Calculated results with some random noise added

formula & space group & case & functional & remark & result \\
\hline
wurtzite gallium nitride & - & complex of a substitutional cadmium impurity at the gallium site and a substitutional germanium impurity at the gallium site & approximate HSE06 & - & pairing energy (neutral defects, positive = bound) 3.73 eV \\
monoclinic hafnium oxide & P2$_{1}$/c & complex of a substitutional carbon impurity at the oxygen site and a substitutional indium impurity at the hafnium site & approximate HSE06 & the host may rearrange around C_O–In_Hf(+2) & pairing energy ((C$_\text{O}$-In$_\text{Hf}$)[+2] formed from C$_\text{O}$[+3] + In$_\text{Hf}$[-1], positive = bound) 1.63 eV \\
MoS2 & P63/mmc & He migration by the interstitial mechanism, bulk 2H, charge 0 & approximate HSE06 & - & migration energy barrier E$_{m}$ parallel to the (0 0 1) plane 0.89 eV \\
zinc-blende ZnTe & - & complex of a substitutional aluminum impurity at the zinc site and a substitutional chlorine impurity at the tellurium site & approximate HSE06 & the host may rearrange around Al_Zn–Cl_Te(0); Al_Zn–Cl_Te can rearrange into a lower defect & (0/+2) thermodynamic transition level above the valence band edge 1.6 eV \\
corundum (alumina) & - & complex of a substitutional magnesium impurity at the aluminum site and an aluminum-site vacancy & approximate HSE06 & Mg_Al–v_Al can rearrange into a lower defect; v_Al can rearrange into a lower defect & pairing energy ((Mg$_\text{Al}$-V$_\text{Al}$)[-3] formed from Mg$_\text{Al}$[-1] + V$_\text{Al}$[-2], positive = bound) -0.55 eV \\
MgO & Fm-3m & Ga migration by the vacancy mechanism, rock-salt, on Mg's site, paired with a vacancy of Mg, charge -1 & approximate r2SCAN & - & 3D migration energy barrier E$_{m}$ 1.84 eV \\
zinc-blende boron arsenide & - & silicon interstitial migration, charge state +2 & approximate r2SCAN & In r2SCAN a form with the displaced host atom further from the guest, or the host further rearranged, lies up to 0.8 eV below the lowest compact form & 3D migration energy barrier E$_{m}$ 1.52 eV \\
h-boron nitride & - & complex of a substitutional silicon impurity at the boron site and a boron-site vacancy & approximate HSE06 & v_B can rearrange into a lower defect & pairing energy ((Si$_\text{B}$-V$_\text{B}$)[-2] formed from Si$_\text{B}$[0] + V$_\text{B}$[-2], positive = bound) 2.82 eV \\
low quartz (silica) & - & complex of a substitutional arsenic impurity at the silicon site and a substitutional carbon impurity at the oxygen site & approximate HSE06 & As_Si–C_O(+4) may not be converged; As_Si–C_O can rearrange into a lower defect; the host may rearrange around As_Si–C_O(+2); the host may rearrange around As_Si–C_O(+4) & (+2/+4) thermodynamic transition level above the valence band edge 0.34 eV \\
β-gallium oxide & - & titanium interstitial migration, charge state +4 & approximate HSE06 & - & migration barrier along [0 0 1] 0.55 eV \\
silicon-I & - & complex of aluminum at a substitutional site and interstitial carbon & approximate HSE06 & Al_Si–C_i(+1) can rearrange into a lower defect; Al_Si–C_i can rearrange into a lower defect & (0/+1) thermodynamic transition level below the conduction band edge 1.2 eV \\
wurtzite aluminum nitride & - & complex of a substitutional sulfur impurity at the nitrogen site and a substitutional titanium impurity at the aluminum site & approximate HSE06 & - & pairing energy (neutral defects, positive = bound) 1.69 eV \\
wurtzite zinc oxide & - & tantalum interstitial migration, charge state +5 & approximate HSE06 & In r2SCAN a form with the displaced host atom further from the guest, or the host further rearranged, lies up to 0.8 eV below the lowest compact form & migration energy barrier E$_{m}$ parallel to the (0 0 1) plane 1.33 eV \\
bixbyite scandium oxide & - & complex of a substitutional silicon impurity at the scandium site and a scandium-site vacancy & approximate HSE06 & - & pairing energy (neutral defects, positive = bound) 4.07 eV \\
α-quartz germanium dioxide & - & arsenic interstitial migration, charge state +3 & approximate r2SCAN & - & migration barrier along [0 1 0] 1.01 eV \\
β-silicon nitride & - & complex of a substitutional oxygen impurity at the nitrogen site and a substitutional phosphorus impurity at the silicon site & approximate HSE06 & the host may rearrange around O_N(0) & pairing energy (neutral defects, positive = bound) 3.43 eV \\
4H-silicon carbide & - & complex of a substitutional magnesium impurity at the silicon site and interstitial oxygen & approximate HSE06 & - & pairing energy ((Mg$_\text{Si}$-O$_\text{i}$)[0] formed from Mg$_\text{Si}$[0] + O$_\text{i}$[0], positive = bound) 1.71 eV \\
HZO & Pc & complex of a substitutional aluminum impurity at the zirconium site and a substitutional tantalum impurity at the hafnium site, compositionally ordered alloy & approximate HSE06 & - & (-1/0) thermodynamic transition level above the valence band edge 5.24 eV \\
zinc-blende SiGe & - & silicon divacancy, compositionally ordered alloy & approximate HSE06 & v_Si–v_Si(0) can rearrange into a lower defect; v_Si–v_Si can rearrange into a lower defect & pairing energy ((V$_\text{Si}$-V$_\text{Si}$)[0] formed from V$_\text{Si}$[0] + V$_\text{Si}$[0], positive = bound) 0.63 eV \\
diamond-cubic carbon & - & chromium interstitial migration, charge state 0 & approximate r2SCAN & At the highest saddle the closed shell isn't the lowest electronic state & 3D migration energy barrier E$_{m}$ 3.57 eV \\
diamond-cubic Ge & Fd-3m & C on Ge's site next to Ga on Ge's site & approximate HSE06 & - & pairing energy ((C$_\text{Ge}$-Ga$_\text{Ge}$)[-1] formed from C$_\text{Ge}$[0] + Ga$_\text{Ge}$[-1], positive = bound) 0.6 eV \\
monoclinic zirconia & P2$_{1}$/c & complex of a substitutional lanthanum impurity at the zirconium site and a substitutional scandium impurity at the zirconium site & approximate HSE06 & the host may rearrange around La_Zr–Sc_Zr(0) & pairing energy (neutral defects, positive = bound) 1.24 eV \\